CaH2O4Sr2Zr [P4/mbm, #127]
functional: ML-DFT (r2SCAN)
bulk elastic modulus: 95 GPa

indium (101) on a lithium fluoride (001) substrate
functional: ML-r2SCAN+rVV10 with HSE06 band edges
ΦBn: 5.87 eV

amorphous Hf53Al27Ta20 oxide
functional: ML-r2SCAN+rVV10
remark: a learned potential made the glass
elastic modulus (E): 140 GPa

Hf4InZr3 [P-4, #81]
functional: ML-DFT (r2SCAN)
bulk elastic modulus: 100 GPa

B2Cs2O6Sn [R-3m, #166]
functional: ML-DFT (r2SCAN)
electron effective mass m*: 0.51 m0

film of cubic potassium selenide (110) on trigonal germanium dioxide (10-11)
functional: ML-r2SCAN+rVV10 with HSE06 band edges
valence-band offset (K2Se minus GeO2): 3.35 eV

BeCu6La2Mn3 [Immm, #71]
functional: ML-DFT (r2SCAN)
G-modulus: 35.6 GPa

amorphous Nb2Zr2O9 deposited on germanium
functional: ML-r2SCAN with hybrid band edges
remark: a learned potential made the glass; this method failed a lab check
conduction-band offset (Nb2Zr2O9 minus Ge): 1.42 eV

a-B0.73Si0.14Mg0.13O0.68N0.55
functional: ML-r2SCAN+rVV10
remark: a learned potential made the glass
material density: 2.21 g/cc

B5Sb3Se3 (010) [Pmm2, #25]
functional: ML-DFT (r2SCAN)
surface formation energy: 0.68 J m⁻²

MgPd on ZnO(10-10)
functional: ML-r2SCAN with HSE06 band edges
remark: this method failed a lab check
ΦBn: -0.11 eV

AlCdNO [Pmc21, #26]
functional: ML-DFT (r2SCAN)
κL (avg., isotopically pure, 300 K, r2SCAN-BTE): 15.4 W/(m·K)